Estimates, from a fitted model

For each compound: ML-estimated smallest direct gap [electron volts]; ML-estimated Debye temperature [K]; ML-estimated linear expansion coefficient [10⁻⁶/K]
Ga1.93Fe0.07O3 | 4.4, 560, 6.7
As₃Ga₃Ir | 1.0, 299, 9
RbCa2Br5 | 6.3, 150, 30
Sn₀.₇₁In₀.₂₉S | 1.4, 223, 14
CsLa2NbO6 | 4.8, 306, 10
Cs₂H₆O₆Sn (space group No. 148) | 5.5, 256, 23
Bi₂I₇NbTe₂ | 0.9, 116, 24
Cl₁₂HfIKW₂ | 1.7, 146, 23
C₀.₉₆Al₀.₀₄ (space group No. 166) | 2.4, 879, 7.0
Li₃N₀.₉₅C₀.₀₅ | 2.5, 667, 21
Ag₂O₁₁P₄ | 4.7, 326, 15
LaMg₃P₃ | 2.0, 398, 11
Se₂Te | 1.2, 160, 27
S₅Sr₃Tl₄ | 2.5, 180, 18
Ag₂Ba₃Se₈Sn₂ | 1.8, 188, 15
Cs₂F₆S | 5.9, 146, 39
Ba0.25Mg2.75SbN | 1.3, 422, 13
I₃Na₂Rb | 5.2, 137, 43
Bi₄HgS₇ | 1.3, 182, 14
ILuSe | 3.3, 152, 16
HK₂NbS₄ | 3.0, 199, 32
AlH₃N₂ | 5.5, 549, 15
Pb₀.₆Sr₀.₄Ti₀.₉₉₅Mn₀.₀₀₅O₃ (space group No. 99) | 3.5, 380, 9
Cr2BiO6 | 1.1, 408, 8